Calculated results with some random noise added

Task: estimate the approximate HSE06 result for Sc occupying one Hf site and the O monovacancy on neighbouring sites in polar orthorhombic HfO2.
Answer: thermodynamic charge transition level (-1/-3) from the valence band 5.17 eV